Calculated results with some random noise added

1. diamond cubic Si (space group Fd3̄m, no. 227), Sb-vacancy pair (SbSi–VSi): approximate HSE (remark: at or just beyond a band edge in HSE06) (1+/2+) double donor level below the conduction band 1.01 eV
2. 4H-SiC, B-vacancy pair (BSi–VSi): approximate HSE (remark: B_Si–v_Si(0) can rearrange into a lower defect; B_Si–v_Si can rearrange into a lower defect) (1-/0) acceptor level below the conduction band 2.2 eV